Estimates, from a fitted model

Columns: ML-estimated Debye temperature [kelvin]; ML-estimated mean atomic volume [Å³]; ML-estimated shear modulus G [gigapascals]; ML-estimated formation enthalpy [eV/at.]; ML-estimated elastic modulus E [GPa]
Co₃BaGe₂ is 300 17.26 44.8 -0.32 120
Sn₀.₉Sb₀.₁Au is 150 22.3 20.0 -0.14 61
Ni₂ZnAs₂ is 280 14.75 36.4 -0.33 100
Ru₄LaCa₃O₁₂ is 480 11.73 68 -2.2 180
RhSAs is 430 16.09 91 -0.73 230
Nb₅Si₀.₉As₂.₁ is 390 16.55 101 -0.69 260
Mn2.1Nb0.05Ir5B2 (P4/mbm) is 300 12.35 107 -0.34 270
CrAsSe₃ is 230 22.0 21.7 -0.43 54
PrSb₁₂Ir₄ is 250 23.9 54 -0.46 140
P₀.₅₇Pd₀.₄₃Te₂ is 150 28.2 11.9 -0.12 31
Si₂Pt₉ (Pnma) is 230 14.80 67 -0.37 180
Ni3MgSi is 370 12.37 67 -0.45 180
Pr₀.₆TiTeAs₀.₄ is 250 23.6 37.9 -1.2 100
LiN₆ is 340 11.77 12.4 0.29 30
As₄Cu₃Te₈ is 180 26.4 17.7 -0.10 46
Ru₄Pb₃NaO₁₂ is 360 12.25 63 -1.2 160
Bi₆Sn₂Ni₄Cl₉ is 170 24.6 15.5 -0.69 42
Mn3LuGa2 is 350 16.17 62 -0.35 150
Ga₁₅Ir₂S₁₅ is 310 20.1 33.9 -0.9 90
Sn₈Cr₄Y is 270 20.5 41.4 -0.17 100
Mn₂Sn₂Sb₂OF₂ is 200 19.79 22.4 -1.3 56
CuTePdO6 is 400 11.20 54 -0.78 140
Ir0.348La0.232Rh0.36Se2 is 280 20.4 51 -0.75 130
Pd6Ni6O is 330 12.70 62 -0.14 170
Nb₀.₃Mo₀.₇ (Im-3m) is 400 16.22 96 -0.10 260
Co₆Ru₆N is 440 12.04 112 0.05 300
ReRuCa₂O₆ is 470 11.49 72 -2.3 190
KMg0.2Zn0.8Bi is 170 32.3 14.1 -0.39 35
NaSmTe2O7 is 360 13.54 45.1 -2.0 110
Os₄Pb₁₂La is 160 25.2 28.6 0.05 78
BePr is 270 21.9 29.5 -0.06 73
O₂FeI is 260 16.82 27.6 -1.1 74